Within ML-r2SCAN+U, VCrBiF₆ (space group P312) (temp. 300 K) is found to have a lattice thermal conductivity without isotope scattering of 2.67 W/m-K.